Estimates, from a fitted model

For each compound: ML-estimated formation energy [eV per atom]; ML-estimated polycrystalline shear modulus [gigapascals]; ML-estimated θ_D [kelvin]; ML-estimated hardness [gigapascals]
AgSe2, -0.08 15.7 186 1.24
Ta<sub>3</sub>Pd, -0.19 92 267 7.3
K2Nd3In10H3S19, -1.1 21.0 226 2.38
K<sub>3</sub>Y<sub>2</sub>WN<sub>3</sub>O<sub>11</sub>, -1.9 21.9 309 2.10
Ba<sub>2</sub>Sn, -0.68 10.8 144 1.04
Fe2InMn, 0.02 49.3 306 3.77
H<sub>2</sub>ZrO<sub>3</sub> [C2/c, monoclinic], -2.4 54 549 5.9
KN4NdZr2, -1.6 81 464 10.4
ZnTe2, -0.34 21.9 210 1.82
Mo<sub>7</sub>C, -0.02 115 431 7.8
Cs<sub>2</sub>K<sub>4</sub>WCl<sub>10</sub>, -1.9 7.0 161 0.78
CrSi3, -0.21 136 772 9.8
AlI0.8Cl2.2 [C2/m], -1.5 4.24 131 0.89
Te<sub>0.99</sub>Se<sub>0.01</sub>, -0.02 16.4 152 0.71
Li<sub>7</sub>O<sub>2</sub>, -1.3 18.6 575 1.19
NaCaN, -0.53 37.0 469 4.04